| formula | space group | case | theory | remark | result |
|---|---|---|---|---|---|
| As2TeS2 | P21 | - | ML-r²SCAN+rVV10 | - | electron band mass 0.6 m0 |
| Pb6In2OF | Fm-3m | - | ML-r²SCAN+rVV10 | - | plasma energy 4.1 eV |
| Si11H10Cl2N4OZn | Fdd2 | - | ML-r²SCAN+rVV10 | - | bulk modulus B_0 20 GPa |
| Y2O3–SrO glass (50.4 mol% Y2O3, 49.6 mol% SrO) | - | - | ML-r²SCAN+rVV10 | a learned potential made the glass | mass density 4.8 g/cc |
| CaMn2As2 | I4/mmm | - | ML-DFT-r2SCAN | - | bulk modulus B_0 52 GPa |
| Rb2KF3 | Immm | - | ML-DFT-HSE06 | - | predicted energy band gap 7.7 eV |
| strontium zirconate | Pnma | Sr_Zr + Zr_Sr antisite pair, charge: 0 | ML-DFT-r2SCAN | - | formation energy of a close antisite pair 3.7 eV |
| InAlAs2 (001) with a ScPd2Ga overlayer | - | - | ML-DFT-r2SCAN | - | interfacial energy γ 0.4 J/m^2 |
| YAgTeSe | P21 | - | ML-DFT-HSE06 | - | predicted energy band gap 1.5 eV |
| ML SnSe contacted by Sb (01-12) | - | - | ML-r²SCAN+rVV10 | - | unrelaxed work of separation W_sep 0.5 J/m^2 |
| Zn2TcO4 | C2/c | (010)-oriented surface | ML-DFT-r2SCAN | - | E_vac − E_VBM 5.2 eV |
| In2O3–WO3–SnO2–MgO glass (48.1 mol% In2O3, 25.2 mol% WO3, 16.3 mol% SnO2, 10.4 mol% MgO) | - | - | ML-r²SCAN+rVV10 | a learned potential made the glass | formation energy -2.0 eV per atom |
| BaZnP2O7 | P-1 | Ba vacancy, in the growth that favours it most | ML-r²SCAN with HSE06 band edges | further charges may be stable | defect formation enthalpy with the Fermi energy at midgap 0.1 eV |
| CaLaMg2Al4VAu4 | R-3m | - | ML-DFT-r2SCAN | - | predicted energy band gap 0.0 eV |
| Sr2Ac2MgZr3O12 | P1 | - | ML-DFT-HSE06 | - | predicted energy band gap 5.5 eV |
| Ca4ZnO5 | I4/m | - | ML-DFT-r2SCAN | - | formation energy -2.8 eV per atom |
| ZnS (110) with a TiCu2Al overlayer | - | - | ML-DFT-r2SCAN | - | interfacial energy γ 0.6 J/m^2 |
| FrZnGe3As5 | P2221 | - | ML-HSE06+D3 | - | formation energy -0.2 eV per atom |
| YI3 (0001) [R-3]/InSe (0001) [P63/mmc] interface | - | - | ML-r²SCAN+rVV10 | this method failed a lab check | ideal work of separation 0.2 J/m^2 |
| TbMo13 | Fm-3c | - | ML-DFT-r2SCAN | - | shear modulus μ 93 GPa |
| CaHf15O31 | P1 | - | ML-DFT-r2SCAN | - | effective mass of holes 4 m0 |
| Sc3AlVS7 | P63 | - | ML-r²SCAN and HSE06 | - | static dielectric constant 14 |
| C13H19NO2 | I4/mmm | - | ML-G0W0 with spin-orbit coupling | - | predicted energy band gap 6.3 eV |
| Na2NbO2(OH)2·4H2O | P-1 | H vacancy | ML-DFT-HSE06 | further charges may be stable | E(0/-) - E_VBM 1.6 eV |
| ordered Hf1.2Zr0.8S | P-3m1 | (10-12)-oriented surface | ML-r²SCAN+rVV10 | - | E_surf 1.8 J/m^2 |
| (Ga,Lu)O_x-inserted amorphous SiO2/HfO2 (inserted cations: 50% Ga, 50% Lu) | - | - | ML-DFT-r2SCAN | a learned potential made the glass; this method failed a lab check; the HfO2 is largely crystalline | V_t shift -0.08 V |
| MgVO2 | P4/mmm | (110)-oriented surface | ML-r²SCAN+U | - | E_vac − E_VBM 2.1 eV |
| HoPdTl | P-62m | (11-21)-oriented surface | ML-DFT-r2SCAN | - | E_surf 1.0 J/m^2 |
| Ag2MgSiTe4 | R-3m | (0001)-oriented surface | ML-r²SCAN+rVV10 | - | E_vac − E_F 4.8 eV |
| BaDyFe9CoO19 | Cm | - | ML-DFT-HSE06 | 4f levels left out | predicted energy band gap 1.2 eV |
| ML MoTe2 contacted by graphite | - | - | ML-r²SCAN+rVV10 | - | unrelaxed work of separation W_sep 0.3 J/m^2 |
| Ga2PBr3 | P1 | (111)-oriented surface | ML-r²SCAN+rVV10 | - | E_surf 0.4 J/m^2 |